Approximate values from a learned model for possibly hypothetical materials (not simulated directly).

At the ML-r2SCAN meta-GGA level, amorphous Si50B27As14Ba9 oxide (remark: a learned potential made the glass) shows a static dielectric constant of 5.27.
According to ML-r2SCAN meta-GGA, Bi in Mo at 900 K has a grain boundary segregation free energy of -1.59 eV.